amorphous W83Si10Ge7 oxide was studied in ML-r2SCAN+rVV10 (remark: a learned potential made the glass), where its ρ equals 5.00 g/cm3.

melt-quenched amorphous silicon titanium magnesium oxide (Ti/(Si+Ti+Mg) = 0.15, Mg/(Si+Ti+Mg) = 0.04) was studied in ML-r2SCAN+rVV10 (remark: a learned potential made the glass), where its ρ equals 2.38 g/cm3.

melt-quenched amorphous SiAlLiLaOx (Si:Al:Li:La = 39:26:21:14) was studied in ML-r2SCAN+rVV10 (remark: a learned potential made the glass), where its ρ equals 3.24 g/cm3.

Within ML-r2SCAN+rVV10, melt-quenched amorphous TeBaZrOx (Te:Ba:Zr = 47:47:6) (remark: a learned potential made the glass) is found to have a ρ of 5.27 g/cm3.